# Predictions of a model fitted to DFT for materials that may not exist

According to ML-r2SCAN, Sn1 Te4 Y2 (space group #166) has an electronic permittivity of 10.4.

At the ML-HSE06 level, Cr2 Cu1 Gd2 O14 Po2 (space group #2) shows an electronic permittivity of 4.20.

According to ML-HSE06, Ca2 O5 Te1 (space group #14) has an electronic permittivity of 3.33.

According to ML-r2SCAN, tetraarsenic tetrasulfide (As4S4) (space group #14) has an electronic permittivity of 6.21.

According to ML-r2SCAN, Ge2 S5 Sr2 (space group #14) has an electronic permittivity of 5.32.

At the ML-HSE06 level, Br1 C1 K2 O3 (space group #11) shows an electronic permittivity of 2.40.

At the ML-r2SCAN level, double perovskite barium indium tantalate shows an electronic permittivity by r2SCAN of 4.31.

At the ML-HSE06 level, Cl6 Na2 Te1 (space group #59) shows an electronic permittivity of 3.18.

According to ML-r2SCAN, distrontium cerate (Sr2CeO4) (space group #55) has an electronic permittivity of 4.01.

At the ML-r2SCAN level, K2GeF6 (space group P321) shows an electronic permittivity of 1.94.

At the ML-HSE06 level, K2SI6 (space group P2/c) shows an electronic permittivity of 5.33.

According to ML-r2SCAN, KNdP4O12 (space group R3) has an electronic permittivity of 2.50.